Machine-learning estimates for known or invented materials:

Task: estimate the ML-DFT-HSE06 result for Y2AlCdGe4O13 (I4/m).
Answer: estimated bandgap energy 0.00 eV

Task: estimate the ML-DFT-HSE06 result for Cs2HfI2Br4 (P63mc).
Answer: estimated bandgap energy 3.66 eV